Surrogate-model predictions (not simulated directly).

formula & symmetry & system & functional & remark & result \\
\hline
HfIr6Zn5 & Immm & - & ML-DFT (r2SCAN) & - & estimated band gap Eg 0.00 eV \\
amorphous Hf66Zr20Y11Ti3 oxide & - & - & ML-r2SCAN+rVV10 & a learned potential made the glass & per-atom formation energy -3.73 eV per atom \\
Am2MoO6 & C2/c & - & ML-DFT (r2SCAN) & - & r2SCAN-calculated ε_inf 5.89 \\
Ni2PdTe6 & Ima2 & - & ML-DFT (r2SCAN) & - & bulk elastic modulus 59 GPa \\
Sc4AgGa5 & P4/mmm & - & ML-DFT (r2SCAN) & - & estimated band gap Eg 0.00 eV \\
Cl6MoN2W & P-1 & - & ML-r2SCAN+rVV10 & - & electron effective mass 4.3 mₑ \\
BaBiFMg & P4/nmm & S on the F site (S_F) & an ML model of the study of a defect (r2SCAN+rVV10, against HSE06's band edges) & further charges may be stable & defect formation energy (DFE) with EF at the center of the band gap, under defect-favoring growth conditions 2.11 eV \\
amorphous SiO2/HfO2 with a dipole layer of Tl oxide (10.9×10¹⁴ cations/cm²) & - & - & ML-DFT (r2SCAN) & a learned potential made the glass; this method failed a lab check; the HfO2 is largely crystalline & threshold-voltage change (ΔVTH) -1.157 V \\